Predictions of a model fitted to DFT (not first-principles results)

When monolayer MoSe2 on Tl(10-10) is calculated with ML-r²SCAN+rVV10 with HSE06 band edges (remark: this method failed a lab check), the Schottky barrier to the conduction band is 0.4 eV.